However they are worded, all statements below give machine-learned estimates of the named method's results, not calculations or measurements. Some random noise has been added.

We report the estimated HSE06 hybrid DFT association energy (neutral defects, energy released on pairing) for Mn on Ge's site next to interstitial Nb in diamond-cubic Ge (Fd-3m) as about 3.1 eV.
In the estimated HSE06 hybrid DFT description of the complex formed by a Li interstitial defect and vanadium incorporated on the Zr sublattice in baddeleyite (zirconium(IV) oxide), the association energy for neutral pair from neutral constituents (> 0 is attractive) is 1.21 eV.
With the estimated HSE06 hybrid DFT functional, the binding energy (positive if they attract) (between neutral defects) for the complex formed by a molybdenum interstitial and substitutional ruthenium in diamond-cubic germanium (Fd-3m, No. 227) works out to 1.8 eV.
As for Ru on Ti's site next to interstitial Al in anatase TiO2 (I41/amd), the association energy for neutral defects (positive = bound) with estimated HSE06 hybrid DFT comes out at 3.4 eV.
In this work, the relaxed film-substrate work of separation for the Al3Sc(111)/AlF3(01-12) (rhombohedral trifluoride structure) stack with N at an areal density of 11.8 nm^-2 between the layers (remark: this method failed a lab check: a work of adhesion's change between two substrates) at the estimated r²SCAN+rVV10 level is about 0.77 J/m2.
